Estimated by a model fitted to DFT

ZrTe(112̄0)/GaAs(100) interface by surrogate r2SCAN+rVV10 (remark: this method failed a lab check: work of separation) → work of separation W_sep 1.35 J m-2
ScB₂(101̄1)/ErMg(111) interface by surrogate r2SCAN+rVV10 → work of separation W_sep 2.79 J m-2
Cmcm Hf3AlN(001) on P63/mmc K3As(0001) by surrogate r2SCAN+rVV10 (remark: this method failed a lab check: work of separation) → work of separation W_sep 1.24 J m-2
AlB₂(0001)/BaF₂(111) interface by surrogate r2SCAN+rVV10 (remark: this method failed a lab check: work of separation) → work of separation W_sep 0.64 J m-2
Pm-3m ZrRu(111) on I4/mmm MoSi2(001) by surrogate r2SCAN+rVV10 → work of separation W_sep 4.71 J m-2
ZrPtGe(001)/Nb₃B₂(100) interface by surrogate r2SCAN+rVV10 → work of separation W_sep 3.62 J m-2
Ti(0001)/anatase-structured TiO₂(001) by surrogate r2SCAN+rVV10 (remark: this method failed a lab check: a work of adhesion's change between two substrates) → work of separation W_sep 3.25 J m-2
ScAs(100)/Ag₃Sn(001) interface by surrogate r2SCAN+rVV10 → work of separation W_sep 0.92 J m-2